compound	space group	method	plasma frequency [eV]
Hf₄TiP₂Au	P4/nmm	ML-r2SCAN	3.2